Predictions of a model fitted to DFT for known or invented materials (not calculations)

ML-r²SCAN+rVV10 with HSE06 band edges gives P-4m2 Si3Ge(112) [diamond structure (110)] on I-42d AgInS2(103) a valence band offset of the film with respect to the substrate of 0.94 eV. ML-PBEsol gives the Li2FeNb2(11-22) surface (P-6m2, No. 187) an E_surf of 1.25 J m-2.